# Output of a DFT surrogate for possibly hypothetical materials

ML-r2SCAN gives the (Au_Mg + Mg_Au) defect complex in Sm<sub>2</sub>Mg<sub>2</sub>Sc<sub>7</sub>In<sub>6</sub>Au<sub>2</sub> in No. 216 (charge: 0) an E<sub>f</sub> (close antisite pair) of 0.74 eV.
ML-r2SCAN gives a TiSi/AlN(0001) Schottky junction an interfacial energy of 2.23 J/m².
an ML model of a dielectric-dependent hybrid with spin–orbit coupling gives the interface of TlTaO<sub>3</sub> with SrTiO<sub>3</sub>, strained to GdScO<sub>3</sub> (001) (remark: this method failed a lab check) a band offset CBM(SrTiO<sub>3</sub>) − CBM(TlTaO<sub>3</sub>) of -0.20 eV.
ML-r2SCAN predicts that amorphous Si26Sn11Te63 (remark: a learned potential made the glass) has a static k value of 16.8.
ML-r2SCAN with hybrid band edges predicts that amorphous Al0.8Lu0.2O1.5 on InGaAs2 (remark: a learned potential made the glass; this method failed a lab check) has an electron tunneling barrier of 3.00 eV.
ML-r2SCAN gives CsPaGeO<sub>5</sub> in No. 15 an effective mass (holes) of 2.49 m_0.
ML-r2SCAN+rVV10 gives Cu(111) deposited on rhombohedral trifluoride-type AlF<sub>3</sub>(10−10) (remark: this method failed a lab check) a W<sub>sep</sub> of 0.23 J/m².
ML-r2SCAN predicts that a neutral Pd vacancy defect (Vac<sub>Pd</sub>) in hafnium tin palladium oxide (Hf<sub>2</sub>Sn<sub>2</sub>PdO<sub>10</sub>) in No. 15 (Pd-rich) has a formation enthalpy of 7.81 eV.
ML-r2SCAN gives a-SiO<sub>2</sub>/a-HfO<sub>2</sub> (oxide layer: 75% Sc + 25% U) (remark: a learned potential made the glass; this method failed a lab check; the HfO2 is largely crystalline) a ΔV<sub>th</sub> of -0.141 V.
ML-r2SCAN+rVV10 gives Mg(10-10) [P6<sub>3</sub>/mmc] grown on Ba<sub>3</sub>Nb<sub>2</sub>O<sub>8</sub>(01-15) [R-3m] (remark: this method failed a lab check) a W<sub>sep</sub> of 0.81 J/m².
ML-HSE06 predicts that Ag15AuB16O32 in Pmn21 has a predicted band gap E<sub>g</sub> of 2.35 eV.
ML-r2SCAN predicts that the (211) surface of Mn2AuTe6 in P21/c has an E<sub>surf</sub> of 0.31 J/m².
ML-HSE06 gives a P-on-Ga antisite (P<sub>Ga</sub>) in indium gallium phosphide (InGa<sub>2</sub>P<sub>3</sub>) in No. 9 (remark: further charges may be stable) a (0/1-) charge transition level above the VBM of 1.89 eV.
ML-r2SCAN predicts that Fe–Sb–P metallic glass (77 at.% Fe, 3 at.% Sb and 20 at.% P) (remark: a learned potential made the glass) has an energy of formation ΔE<sub>f</sub> of -0.09 eV/atom.
ML-r2SCAN predicts that a neutral S vacancy in Mn2ZnGeTe2S2 in C2 (S-rich) has a formation enthalpy of 3.24 eV.
ML-r2SCAN+rVV10 with HSE06 band edges gives Cu(001) deposited on K-ended cubic perovskite-type KMgF<sub>3</sub>(001) an n-type SBH of 5.56 eV.
ML-r2SCAN+rVV10 predicts that RuS<sub>2</sub>(100) [Pa-3] grown on InNbO<sub>4</sub>(110) [P2/c], fit 2 (remark: this method failed a lab check) has a W<sub>sep</sub> of 1.06 J/m².
ML-r2SCAN predicts that a neutral C vacancy defect (Vac<sub>C</sub>) in zirconium uranium niobium carbide (Zr<sub>8</sub>UNb<sub>2</sub>C<sub>6</sub>) in No. 111 (C-rich) has a formation enthalpy of 2.47 eV.
ML-r2SCAN+rVV10 with HSE06 band edges predicts that Pd(111) on SiC(10−10) (4H structure) has an n-type SBH of 1.90 eV.
ML-r2SCAN gives Pt<sub>3</sub>Ba deposited on a-ZrO<sub>2</sub> (remark: a learned potential made the glass; this method failed a lab check) an effective work function of 3.87 eV.
ML-r2SCAN+rVV10 predicts that Pm-3m Na3OCl(100) on P-4m2 InGaSb2(100) [zincblende (110)] (remark: this method failed a lab check) has a W<sub>sep</sub> of 0.88 J/m².
ML-r2SCAN predicts that intermetallic Ca<sub>3</sub>RhZn<sub>8</sub> in No. 160 has a B<sub>0</sub> of 71 GPa.
ML-r2SCAN, with HSE06's ε∞ predicts that lanthanum gallium oxide (La<sub>2</sub>Ga<sub>4</sub>O<sub>9</sub>) in No. 150 has an ε<sub>s</sub> of 18.6.
ML-r2SCAN+rVV10 gives sodium cesium bromide (NaCs<sub>2</sub>Br<sub>3</sub>) in No. 71 an effective mass (holes) of 2.61 m_0.